A fitted model's guesses for known or invented materials.

ML-r2SCAN and HSE06 run on EuAl3(BiSe3)4 [Cc] finished: largest shear thickness coupling k2 = 6.5 %
ML-r²SCAN run on MgAg2Pd2 [C2/m] finished: reflectance (550 nm) = 56.0 %
ML-r²SCAN run on Pa5Zr3 [P4/mmm] finished: density = 12.3 g/cm³
ML-r²SCAN run on Sr10SiP6O28 [P-3] finished: electron mass (along c) = 0.60 m_e
ML-r²SCAN run on LaCo2Sn [P63/mmc] finished: reflectance (633 nm) = 51.5 %
ML-r2SCAN+rVV10 run on YCoBi2 [I4/mmm] finished: estimated band gap with spin-orbit coupling = 0.00 eV
ML-r²SCAN run on ScIn8Te2 [Immm] finished: permittivity at 633 nm (ε2) = 27.6
ML-r2SCAN+rVV10 run on Ba3Ge15H13F7 [P-1] finished: longitudinal sound speed = 3.53 km/s
ML-r2SCAN+rVV10 run on KF [Pm-3m], T/K = 300 finished: frequency below which heat is carried (50%) = 99 cm-1
ML-r²SCAN run on Nb6Zn4Ni4Sn9 [F-43m] finished: reflectance (633 nm) = 50.2 %
ML-r²SCAN run on Sr3Pt4Sb4 [Immm] finished: reflectance (650 nm) = 46.7 %
ML-r²SCAN run on CrCo9Zn2 [P4/mmm] finished: least unscreened plasma energy over polarisations = 3.28 eV
ML-r²SCAN run on Sr3LaHf8Ga4Sn4 [C2/m] finished: reflectance (dip in reflectance) = 41.6 %
ML-r²SCAN run on Ba2NiPt4Sn3 [P-4m2] finished: rms Fermi velocity = 4.36 ×10⁵ m/s
ML-HSE06 with spin–orbit coupling run on Al0.4375Ga0.5625As/ZnSe0.75Te0.25 on GaAs(110) finished: estimated second layer's gap = 1.94 eV
ML-HSE run on KMoO3F [Cmcm] finished: estimated least direct gap = 4.72 eV